| Formula | Space group | Functional | Elastic constant (C66) [GPa] |
|---|---|---|---|
| Ca2Mn5Ge2 | P4/mmm | ML-r2SCAN | 38.8 |
| ordered Mg0.5Zn0.5P2 | P41, no. 76 | ML-r2SCAN | 37.9 |